Values estimated by a neural network for materials that may not exist (not simulated directly):

| formula | symmetry | theory | lowest plasma frequency ω<sub>p</sub> [eV] |
|---|---|---|---|
| TiPd<sub>2</sub>Fe<sub>9</sub> | P4/mmm | ML-DFT-r2SCAN | 3.8 |